Predictions of a model fitted to DFT for known or invented materials:

Q: What does ML-r²SCAN+rVV10 give for Ba8Be3Ga3Te5As7 (Pmmn, No. 59)?
A: The estimated energy band gap is 0.69 eV.